- osmium(10-10)/single-layer lead iodide: ML-r²SCAN+rVV10 unrelaxed work of separation 0.85 J/m²
- graphite/single-layer bismuth oxybromide: ML-r²SCAN+rVV10 unrelaxed work of separation 0.26 J/m²
- vanadium diselenide/single-layer germanium monosulfide: ML-r²SCAN+rVV10 unrelaxed work of separation 0.33 J/m²
- nickel(100)/single-layer gallium selenide: ML-r²SCAN+rVV10 unrelaxed work of separation 1.13 J/m²